Compound	Symmetry	Case	Functional	Ionization potential (IP) [eV]
tantalum osmium antimonide TaOsSb	F4̄3m, No. 216	(100)-oriented surface	ML-r²SCAN	3.87
strontium tin nitride SrSnN₂	Pna2₁, No. 33	(100)-oriented surface	ML-r²SCAN	3.29
hafnium titanium sulfide HfTiS₄	P2/m, No. 10	(101)-oriented surface	ML-r²SCAN+rVV10	6.36
lithium titanium vanadium nitride Li₂Ti₂VN₅	P2₁/c, No. 14	(101̄)-oriented surface	ML-r²SCAN	4.56
strontium cadmium oxide SrCdO₂	Cc, No. 9	(221)-oriented surface	ML-r²SCAN+rVV10	4.15
barium copper chromium oxide BaCuCr₂O₈	Cm, No. 8	(010)-oriented surface	ML-r²SCAN	7.18
radium calcium oxide RaCa₂O₃	P3̄m1, No. 164	(0001)-oriented surface	ML-r²SCAN	2.16
radium indium nitride Ra₃InN₃	Pnma, No. 62	(001)-oriented surface	ML-r²SCAN	1.87